Estimates for ideal, clean interfaces

1. hexagonal Sc5Ge3(10-10)/cubic Ta(110) interface: ML-estimated r2SCAN+rVV10 separation work 3.89 J/m2